Within ML-PBEsol+SOC, BaNiSb in P-6m2, hexagonal is found to have an intrinsic resistivity at 300 K of 45.6 μΩ-cm.
Within ML-DFT-r2SCAN, In4Te8P15Pd5 in I4/mmm, tetragonal is found to have an intrinsic resistivity at 300 K of 77 μΩ-cm.